Sr2RhTaO6 in I4/m, Ti on Ta's site by ML-r2SCAN with HSE06 band edges (remark: further charges may be stable) => (-/0) defect level above the top of the valence band 0.52 eV
trigonal BaInBi in P3m1, #156, substitutional vanadium impurity at the Bi site by ML-r2SCAN with HSE06 band edges (remark: further charges may be stable) => (-/0) defect level above the top of the valence band 0.13 eV
trigonal AsTe in P3, #143, substitutional Sn impurity at the As site by ML-hybrid DFT (HSE06) (remark: further charges may be stable) => (-/0) defect level above the top of the valence band 0.12 eV
HgGa4As4Te in R3m, Te vacancy by ML-r2SCAN+rVV10 with HSE06 band edges (remark: further charges may be stable) => (-/0) defect level above the top of the valence band 0.49 eV
tetragonal ordered GaSb₀.₇₅As₀.₂₅ in I4̄2m, #121, substitutional Mg impurity at the Ga site by ML-DD-RSH-CAM (remark: further charges may be stable) => (-/0) defect level above the top of the valence band 0.00 eV
Hf3SnO8 in P2, Nb on Hf's site by ML-hybrid DFT (HSE06) (remark: further charges may be stable) => (-/0) defect level above the top of the valence band 4.68 eV
triclinic CsSnSe₃ in P1̄, #2, substitutional As impurity at the Se site by ML-r2SCAN+rVV10 with HSE06 band edges (remark: further charges may be stable) => (-/0) defect level above the top of the valence band 1.39 eV
Cu2GaAlTe4 in I-4, P on Te's site by ML-DD-RSH-CAM (remark: further charges may be stable) => (-/0) defect level above the top of the valence band 0.10 eV
rhombohedral BiLaSe₃ in R3m, #160, substitutional Mg impurity at the La site by ML-hybrid DFT (HSE06) (remark: further charges may be stable) => (-/0) defect level above the top of the valence band 0.03 eV
rhombohedral SrLaSbTe in R3m, #160, substitutional Bi impurity at the Te site by ML-r2SCAN+rVV10 with HSE06 band edges (remark: further charges may be stable) => (-/0) defect level above the top of the valence band 0.01 eV
orthorhombic Li₃GaS₃ in Pnma, #62, vacant Li site by ML-r2SCAN with HSE06 band edges (remark: further charges may be stable) => (-/0) defect level above the top of the valence band 1.11 eV
orthorhombic yttrium molybdate in Pba2, #32, interstitial H by ML-r2SCAN with HSE06 band edges (remark: further charges may be stable) => (-/0) defect level above the top of the valence band 4.74 eV
orthorhombic Sr₂MgBiSb in Cmc2₁, #36, substitutional Co impurity at the Mg site by ML-DD-RSH-CAM (remark: further charges may be stable) => (-/0) defect level above the top of the valence band 0.89 eV
tetragonal CoFe₃S₄ in P4̄2m, #111, vacant S site by ML-DD-RSH-CAM (remark: further charges may be stable) => (-/0) defect level above the top of the valence band 2.05 eV
Bi2Co3O8S2 in Pnnm, interstitial H by ML-r2SCAN with HSE06 band edges (remark: further charges may be stable) => (-/0) defect level above the top of the valence band 2.48 eV
rhombohedral LaZnPO in R3̄m, #166, substitutional Ag impurity at the La site by ML-hybrid DFT (HSE06) (remark: further charges may be stable) => (-/0) defect level above the top of the valence band 0.00 eV
orthorhombic gallium vanadate in Cmcm, #63, substitutional C impurity at the O site by ML-hybrid DFT (HSE06) (remark: further charges may be stable) => (-/0) defect level above the top of the valence band 3.21 eV
monoclinic ordered Cd₀.₅Zn₀.₅Se in Cm, #8, substitutional Ag impurity at the Cd site by ML-r2SCAN+rVV10 with HSE06 band edges (remark: further charges may be stable) => (-/0) defect level above the top of the valence band 0.51 eV
orthorhombic lanthanum yttrium oxide in Pnma, #62, Y-on-O antisite defect by ML-hybrid DFT (HSE06) (remark: further charges may be stable) => (-/0) defect level above the top of the valence band 4.69 eV
ZnAlON in Pmc21, Mg on Al's site by ML-r2SCAN with HSE06 band edges (remark: further charges may be stable) => (-/0) defect level above the top of the valence band 1.05 eV
rhombohedral Ba₂RaTe₃ in R3̄, #148, substitutional N impurity at the Te site by ML-hybrid DFT (HSE06) (remark: further charges may be stable) => (-/0) defect level above the top of the valence band 1.47 eV
cubic ZnBe₃Se₄ in P4̄3m, #215, substitutional N impurity at the Se site by ML-hybrid DFT (HSE06) (remark: further charges may be stable) => (-/0) defect level above the top of the valence band 0.17 eV
orthorhombic NaAlSe₂ in Pna2₁, #33, vacant Na site by ML-r2SCAN with HSE06 band edges (remark: further charges may be stable) => (-/0) defect level above the top of the valence band 0.84 eV
orthorhombic Li₄PbRhO₆ in Amm2, #38, substitutional Mg impurity at the Rh site by ML-hybrid DFT (HSE06) (remark: further charges may be stable) => (-/0) defect level above the top of the valence band 0.56 eV